All values below are estimates from a machine-learned model of what the named method would give, not calculations or measurements. Some random noise has been added.

We report the ML-predicted HSE06 binding energy (neutral pair relative to its separate neutral parts, positive if bound) for Zr at a site normally held by Si next to N at a site normally held by Si in SiGe (F-43m) as 0.5 eV.
For interstitial H attached to a vacancy with four In on neighbouring lattice sites in Si (Fd-3m), the attachment energy (one extra neutral interstitial joining a neutral cluster, positive if bound) expected from ML-predicted HSE06 is 0.8 eV.
For a system consisting of the Mn_i defect attached to a cluster of two In substituted next to a vacancy in Si (Fd-3m) (remark: all defects neutral), the ML-predicted HSE06 incremental interstitial binding energy is 2.39 eV.
The entry for an extra Ru atom between lattice sites and vanadium substituting for Si side by side in Si (Fd-3m) records the ML-predicted HSE06 defect-pair binding energy (all species neutral, positive for attraction) as about 1.82 eV.
In the ML-predicted HSE06 description of substitutional Al on the Si site immediately neighbouring the N interstitial in SiGe, ordered as zinc blende (the real alloy is random), the pair dissociation energy (energy needed to split the neutral pair into isolated neutral defects) is 1.6 eV.
For the Zn2In2V cluster in Ge (Fd-3m), the cluster binding energy (isolated neutral vacancy and dopants minus the neutral cluster) at the ML-predicted HSE06 level of theory is about 4.0 eV.
Using ML-predicted HSE06, we find that the trap binding energy (last interstitial only, all species neutral, positive if trapped) for silicon containing interstitial W attached to a cluster of four Ge substituted next to a vacancy is about 2.8 eV.
Note that the ML-predicted HSE06 binding energy for SiGe (F-43m) with one As atom in place of a host Ge atom sitting right next to a single Ni atom replacing Si (remark: all defects neutral) is about 1.6 eV.
ML-predicted HSE06 | the nearest-neighbour configuration of one Re atom in place of a host Ge atom and a single Ge vacancy in SiGe | pair binding energy (neutral charge states, negative if unbound) | about 0.2 eV
